Machine-learning estimates, not calculations

We ran ML-predicted HSE06 on P occupying one O site immediately neighbouring Cr at an interstitial site in polar orthorhombic HfO2 (Pca21) and found that its energy lowering upon pairing, P_O(+3) + Cr_i(+2) → P_O–Cr_i(+5) is 0.06 eV.
When Ga on Si's site next to vanadium (V, which isn't a vacancy) on Si's site in 4H-SiC (P63mc) is calculated with ML-hybrid DFT (HSE06), the binding energy (positive if they attract) (Ga_Si(-1) + vanadium_Si(-1) → Ga_Si–vanadium_Si(-2)) is -0.48 eV.